| formula | functional | ΔG_seg (bulk → GB) [eV] |
|---|---|---|
| V in the W matrix (T = 700 K) | ML-r2SCAN | -0.17 |
| In in the Ag matrix (T = 600 K) | ML-r2SCAN | -0.12 |